Estimates for ideal, clean interfaces

Crystal & Functional & Remark & Work of separation [J/m²] \\
\hline
P41212 Ti5Si4(001) on C2/m HgCdO2(100) & ML-predicted r²SCAN+rVV10 & this method failed a lab check: work of separation & 3.8 \\
Nb$_3$B$_2$ (100) [P4/mbm]/AlB$_2$ (0001) [P6/mmm] junction & ML-predicted r²SCAN+rVV10 & - & 4.6 \\
Mo$_2$GaC (0001) [P6$_3$/mmc]/Ni (110) [Fm$\bar{3}$m] junction & ML-predicted r²SCAN+rVV10 & - & 5 \\
P-3m1 Ta2C(01-11) on P42/mnm TiO2(100) & ML-predicted r²SCAN+rVV10 & this method failed a lab check: work of separation & 1.9 \\